Estimated by a model fitted to DFT

Formula; Theory; Remark; Work of separation [J/m²]
hexagonal LiPd(0001) on hexagonal FeSn(0001); ML-predicted r2SCAN+rVV10; -; 3.17
I4/mmm Ca4As2O(001) on Fm-3m NaCl(100); ML-predicted r2SCAN+rVV10; -; 0.36
I4/mcm Ta2B(211) on F-43m ErNiSb(110); ML-predicted r2SCAN+rVV10; this method failed a lab check: work of separation; 2.98
Immm Na2PtO2(001) on P42/nmc HfO2(100); ML-predicted r2SCAN+rVV10; -; 1.06
Fm-3m NbN(100) on Fd-3m MgCu2(100); ML-predicted r2SCAN+rVV10; -; 1.81
La(001) on WSi2(110) (molybdenum disilicide structure); ML-predicted r2SCAN+rVV10; this method has passed no lab check, and failed one on pairs that react; 2.71
hexagonal K3Sb(10-10) on cubic Cs2GeF6(111); ML-predicted r2SCAN+rVV10; -; 0.34
P-6m2 ZrTe(10-10) on P63/mmc Re(0001); ML-predicted r2SCAN+rVV10; -; 1.84
face-centered cubic Ag(100) on L12 HfIr3(100); ML-predicted r2SCAN+rVV10; -; 3.35
rhombohedral KHoS2(0001) on tetragonal Ba2ZnN2(101); ML-predicted r2SCAN+rVV10; -; 1.06
P4/mmm NbRu(101) on F-43m TaRuSb(110); ML-predicted r2SCAN+rVV10; this method failed a lab check: work of separation; 4.02
AuCu3-type TmIn3(100) on tetragonal TiH2(112); ML-predicted r2SCAN+rVV10; -; 1.98
tetragonal FeNi(001) on monoclinic SrAl4O7(001); ML-predicted r2SCAN+rVV10; this method failed a lab check: work of separation; 1.89
Pm-3m SrMnO3(111) on R-3m MgB9N(0001); ML-predicted r2SCAN+rVV10; -; 3.13
rhombohedral AgScO2(0001) on trigonal Tm2O2S(0001); ML-predicted r2SCAN+rVV10; -; 1.03
Fm-3m YH2(111) on I4/mcm Hf2Si(101); ML-predicted r2SCAN+rVV10; -; 2.08
α-Al(111) on tetragonal VNi3(001); ML-predicted r2SCAN+rVV10; -; 4.5
GaSe(0001) (P6_3/mmc) on rhombohedral CsICl2(01-12); ML-predicted r2SCAN+rVV10; -; 0.16
hexagonal Ru(10-11) on cubic antiperovskite Ca3PN(100); ML-predicted r2SCAN+rVV10; this method failed a lab check: work of separation; 2.14
P63/mmc Ti2AlN(0001) on I-42m Zr3GeO8(103); ML-predicted r2SCAN+rVV10; this method failed a lab check: work of separation; 3.92
orthorhombic Nb2C(100) on rutile RuO2(110); ML-predicted r2SCAN+rVV10; -; 4.11
trigonal SrMg2N2(10-11) on orthorhombic BaSiO3(001); ML-predicted r2SCAN+rVV10; -; 0.75
hexagonal Pt2Ge(10-11) on cubic InSb(100); ML-predicted r2SCAN+rVV10; this method failed a lab check: work of separation; 1.72
L21 Co2FeAl(110) on half-Heusler TmNiSb(110); ML-predicted r2SCAN+rVV10; this method failed a lab check: work of separation; 2.82